| formula | space group | case | method | result |
|---|---|---|---|---|
| Ac3NbGa4PdO15 | #62 | at 300 K | ML-r²SCAN | isotopically pure lattice thermal conductivity 3.04 W/(m K) |
| Ba2NiTeO6 | #225 | - | ML-r2SCAN+rVV10 | shear modulus 79 GPa |